Estimates, from a fitted model

Columns: ML-estimated band gap [electron volts]; ML-estimated hardness [gigapascals]; ML-estimated highest Raman-active frequency [cm⁻¹]; ML-estimated Young's modulus [GPa]; ML-estimated compression modulus [GPa]
Rb0.28K6.72Ga3Se8 is 2.76 1.0 267 24.7 21.1
AsTeRu is 0.80 7.4 311 212 121
GaSb0.99P0.01 is 0.68 4.4 262 81 57
CoLa2S6V is 0.26 3.4 393 88 80
Rb1.2K0.8CrH2Cl5O is 2.94 1.3 1529 22.5 18.7
Y3BWS9 is 2.02 3.6 779 67 55
LiCaAs is 1.79 4.0 372 88 46.2
Zr0.66Ti0.34S3 is 1.51 3.4 556 65 45.8
Cs2Pt(IBr2)2 is 1.52 0.75 224 17.5 13.6
In0.79Ga0.2As0.8P0.21 is 0.82 4.4 326 80 64
Ag3NbSe4 is 2.05 1.4 289 29.0 23.1
Mg(BrH3)3 is 6.42 0.8 2741 13.9 9.7
Rh0.402Cr0.268S2 is 0.92 5.0 496 91 56
Br2.79Cl3.21Cs2Sn (No. 225) is 3.60 0.70 289 14.0 10.5
Cs0.43Rb0.57SnI3 is 1.44 0.47 109 18.4 13.1
Zn0.96Mn0.04Ga2Se4 is 2.43 2.9 262 66 47.0
Nd2Se4O11 is 4.48 3.0 883 59 45.4
InBi2Se4Cl is 1.12 1.0 207 45.6 39.3
Bi13Se17Br3 is 0.71 0.8 173 42.1 34.8
CuGaS1.7Se0.3 is 2.25 4.1 369 94 88
Rb2PtBr6 is 1.81 0.9 238 17.8 13.9
Zn0.41Hg0.59Se is 0.68 0.80 223 52 56
Sn0.92Cu0.08O2 is 3.63 11 793 228 200
C4HCl2KO3.6Se0.4 (P1) is 3.18 1.4 2587 14.5 11.3
Rb0.25Cs0.75Br is 6.85 0.17 89.2 20.9 15.6
Cs12Mn3Ge2Br26 is 3.02 0.71 229 16.4 13.4
Ca0.9Sr0.1O is 6.54 5.9 438 179 111
CdTe0.95S0.05 is 1.46 0.68 211 38.3 42.4
Zn0.77Mn0.23Te is 2.21 1.4 205 52 44.8
Li4.67Mn0.33TeO6 is 2.51 4.6 713 138 88
Cs2AgBi0.28Sb0.72Br6 is 2.14 0.76 189 23.2 22.8
NaGeAs is 0.89 2.9 266 56 38.1